# Properties predicted by machine learning for materials that may not exist

formula, symmetry, method, R at the reflectance dip [%]
Zr3Ti3VAs3W, P-62m, ML-r²SCAN, 45.7
Zr2Ti4Co3As, #123, ML-r²SCAN, 51.5
Nd2AgGa, #225, ML-r²SCAN, 47.1
Hf2VZn3Fe4Rh4, #25, ML-r²SCAN, 51.7
Nb2SiN, #129, ML-r2SCAN+rVV10, 49.7
BaPtCu, #187, ML-r²SCAN, 38.0
AlNi6Os3Pd8, P4mm, ML-r²SCAN, 62.9
La2GaMg7, #99, ML-r²SCAN, 57.5
ScMgRuRh, #216, ML-r²SCAN, 36.0
ReFe3Cu4, Im-3m, ML-r²SCAN, 54.8
Y5Mg4SiPd4, #8, ML-r2SCAN+rVV10, 43.8
LaNaMg, #129, ML-r2SCAN+rVV10, 56.2
VSbAu2, #65, ML-r²SCAN, 53.3
Sr5Cu4Zn, #123, ML-r²SCAN, 38.5
CaMg6Rh3Au, #55, ML-r²SCAN, 52.4
Mg2NiSn2, #12, ML-r²SCAN, 51.7